About these data: all values are estimated by a machine-learned model of the named method and are neither calculated nor measured. Some random noise has been added.

ML-predicted r2SCAN predicts the best-site segregation energy (interface minus semiconductor interior) for the Ni_i defect where ZrNi2Ga meets SiGe(001) (remark: an idealized interface) to be -2.1 eV.
Method: ML-predicted r2SCAN; property: work of adhesion (energy per area to part the interface into relaxed surfaces, leaving the impurity where the energy is lower); structure: La(111) bonded to TaC(110) (rock salt structure) with 13.1 atoms of Si per square nanometre in between (remark: not checked against measurements); value: about 2.9 J/m2.
The ML-predicted HSE06 value of the trap binding energy (last interstitial only, all species neutral, positive if trapped) for the defect in silicon made by adding Cr at an interstitial site to a cluster of one Se substituted next to a vacancy is 2.55 eV.
Result for the Cr_i defect at the interface between V2C and Si(001) (remark: an idealized interface), ML-predicted r2SCAN level, dopant segregation energy (best interface site relative to the semiconductor interior, negative if the interface is preferred): about -2.6 eV.
For the interfacial work of separation (both surfaces relaxed, impurity retained by the one that binds it more strongly) for a film of K(110) on N-ended ε-Fe2N-type Ta2N(0001) with B at a coverage of 0.83 ML at the interface (remark: this method has passed no lab check, and failed one on pairs that react), the ML-predicted r2SCAN+rVV10 value is 1.0 J/m2.
Method: ML-predicted r2SCAN+rVV10; property: work of separation (relaxed, with the impurity staying on whichever surface gives the lower energy); structure: Si2N2O(110) (sinoite structure) covered first with 0.15 ML of P and then with Pt(001) (remark: this method failed its lab check); value: 2.1 J/m2.
The ML-predicted HSE06 neutral-pair binding energy for the first-neighbour pair formed by an interstitial Cu atom and Bi substituting for As in GaAs is -0.09 eV.
The short answer is that the ML-predicted r2SCAN dopant segregation energy for a single Mo interstitial at the interface of VIr (relaxed from COD 2310206) on Si(111) (remark: an idealized interface) is about -1.9 eV.
The relaxed work of separation (cost per unit area of detaching the film, with the impurity on the more favourable face) that ML-predicted r2SCAN+rVV10 assigns to the Rh(001)-on-La2SiO5(-101) (X1 oxyorthosilicate structure) interface carrying a sheet density of 1.1e15 Cl atoms per cm² (remark: this method failed a lab check: a work of adhesion's change between two substrates) is 1.0 J/m2.
In the ML-predicted r2SCAN description of the Mn interstitial where HfRh meets Si(111) (remark: an idealized interface), the solute segregation energy (energy with the dopant at its preferred interface site less that with it in the semiconductor) is -2.7 eV.
If you need the minimum segregation energy (interface minus semiconductor interior, at the most favourable site) for S occupying one Si site placed at the Pd (fcc)-on-SiGe(110) interface (remark: an idealized interface), ML-predicted r2SCAN gives -1.9 eV.
We report the ML-predicted HSE06 pair binding energy (energy of the isolated neutral defects minus that of the neutral pair) for the nearest-neighbour configuration of the Fe_Ge substitutional defect and Zn occupying one Ge site in SiGe, ordered as zinc blende (the real alloy is random) as 0.4 eV.
